A fitted model's guesses for possibly hypothetical materials (not simulated directly).

Q: What does ML-DFT-r2SCAN give for Ni-doped Au at 600 K?
A: The free energy of segregation to grain boundaries is -0.17 eV.

Q: What does ML-DFT-r2SCAN give for O in Mo at 500 K?
A: The free energy of segregation to grain boundaries is -2.69 eV.

Q: What does ML-DFT-r2SCAN give for Ge-doped Cu at 900 K?
A: The free energy of segregation to grain boundaries is -0.37 eV.

Q: What does ML-DFT-r2SCAN give for K in Ir at 800 K?
A: The free energy of segregation to grain boundaries is -2.09 eV.

Q: What does ML-DFT-r2SCAN give for the Mg impurity in HCP Co at T = 500 K?
A: The free energy of segregation to grain boundaries is -0.47 eV.

Task: estimate the ML-DFT-r2SCAN result for Ti-doped Rh at 450 K.
Answer: free energy of segregation to grain boundaries -0.17 eV

Task: estimate the ML-DFT-r2SCAN result for Hg-doped Al at 550 K.
Answer: free energy of segregation to grain boundaries -0.44 eV

Q: What does ML-DFT-r2SCAN give for S-doped Cu at 400 K?
A: The free energy of segregation to grain boundaries is -1.04 eV.

Task: estimate the ML-DFT-r2SCAN result for P-doped Cu at 750 K.
Answer: free energy of segregation to grain boundaries -0.84 eV

Q: What does ML-DFT-r2SCAN give for Mg-doped Cu at 700 K?
A: The free energy of segregation to grain boundaries is -0.45 eV.

Q: What does ML-DFT-r2SCAN give for In-doped Pt at 650 K?
A: The free energy of segregation to grain boundaries is -0.17 eV.

Q: What does ML-DFT-r2SCAN give for H-doped Ir at 600 K?
A: The free energy of segregation to grain boundaries is -0.57 eV.

Q: What does ML-DFT-r2SCAN give for the B impurity in HCP Co at T = 750 K?
A: The free energy of segregation to grain boundaries is -1.28 eV.

Task: estimate the ML-DFT-r2SCAN result for Sn-doped Ti at 750 K.
Answer: free energy of segregation to grain boundaries -0.23 eV

Q: What does ML-DFT-r2SCAN give for N-doped Au at 600 K?
A: The free energy of segregation to grain boundaries is -0.33 eV.

Q: What does ML-DFT-r2SCAN give for Zr in Rh at 400 K?
A: The free energy of segregation to grain boundaries is -0.61 eV.